Estimates from a network trained on simulations for materials that may not exist (not simulated directly).

[ML-r2SCAN with HSE06 band edges] rhombohedral Co2Ge3S3 (space group R-3, #148), point defect O(S), at the allowed chemical potentials that minimize its formation energy (remark: further charges may be stable): defect formation energy E^f for a mid-gap Fermi level = 1.40 eV
[an ML model of the study of a defect (r2SCAN, against HSE06's band edges)] Si4Te5Se3 (space group I-4), P on Te's site (remark: further charges may be stable): E_f(defect) at EF = (EV + EC)/2 for the most favorable chemical potentials = 1.11 eV